Estimates from a network trained on simulations for possibly hypothetical materials (not simulated directly)

With ML-r²SCAN, we obtain for amorphous Al₂O₃ covered by AlTl, with 4.5 interfacial O atoms per nm² (remark: a learned potential made the glass; this method failed a lab check) a WF_eff of 3.93 eV.
Calculations on amorphous HfO₂ covered by crystalline Zr₃ScN₄ with ML-r²SCAN (remark: a learned potential made the glass; this method failed a lab check) yield a WF_eff of 3.40 eV.